| Formula | Space group | Method | Root-mean-square Fermi velocity [×10⁵ m/s] |
|---|---|---|---|
| VMnAlC | P3̄m1 | ML-r²SCAN | 3.27 |
| V3Cr3Si5 | C2/m | ML-r²SCAN | 1.54 |
| Co₆Sb₃PtPb₂ | Pmmm | ML-r²SCAN | 3.40 |
| Hf₂Zr₂Ti₃ | C2/m | ML-r²SCAN | 2.46 |
| Ti₃NiTe₇Pt₂ | Cmcm | ML-r²SCAN | 2.66 |
| Al₄Zn₂GaAg | P6₃/mmc | ML-r²SCAN | 10.9 |
| Ba₄AgS | C2/c | ML-r²SCAN | 2.22 |
| Ti₂GeO₂ | P6₃/mmc | ML-r²SCAN | 3.76 |
| Zn₅Rh₁₂As₂ | C2/m | ML-r²SCAN | 2.68 |
| Mg3Ga5In | P63/mcm | ML-r²SCAN | 9.4 |
| U₃Ge₂N₂ | P2₁/m | ML-r²SCAN | 1.49 |
| LaO4 | I4/mmm | ML-r²SCAN | 2.27 |
| Na₄Au₃Ga | I4/mcm | ML-r²SCAN | 5.80 |
| Ti₁₂N₇ | P6̄ | ML-r²SCAN | 1.97 |
| Ta₂CoPdN | P4/mmm | ML-r²SCAN | 3.78 |
| Ca2Ir3CrSn4 | P-4m2 | ML-r²SCAN | 4.30 |
| Ba₃Ru₈Sc | R3m | ML-r²SCAN | 3.34 |
| MnNi₁₄Sb | P4/mmm | ML-r²SCAN | 2.32 |
| Ni₃RhPt₄ | I4/mmm | ML-r²SCAN | 3.94 |
| ordered Ba₀.₅Ca₀.₅In₄Si | P3m1 | ML-r²SCAN | 6.94 |
| Sr₄GaAgGe₂Pb₂ | R32 | ML-r2SCAN+rVV10 | 3.62 |
| MgNi8Sb2 | Immm | ML-r²SCAN | 3.03 |
| AuAlSn | P4/nmm | ML-r²SCAN | 10.7 |
| Ba₃Ni₂In₄ | C2/m | ML-r²SCAN | 3.42 |
| LaPtZn₂Ga | Imm2 | ML-r²SCAN | 5.54 |
| Ba₃Rh₄Fe₂ | C2/m | ML-r²SCAN | 2.46 |
| ZrW₂Ga₄ | I4/mmm | ML-r²SCAN | 4.69 |
| Sr₂O₁₂Cu₇ | C2/m | ML-r²SCAN | 1.48 |
| PrTa3TeMo6Se8 | C2/c | ML-r²SCAN | 2.22 |
| MgNb₂Co₃ | P4/mmm | ML-r²SCAN | 3.18 |
| La₄Ag₃Ga₂ | P3̄m1 | ML-r²SCAN | 2.81 |
| Y₂Fe₂Ge₂N | C2/m | ML-r²SCAN | 2.69 |